Estimated by a model fitted to DFT

[surrogate r2SCAN+rVV10] Re(10-10) on an Er(10-11) substrate: work of separation W_sep = 3.9 J m⁻²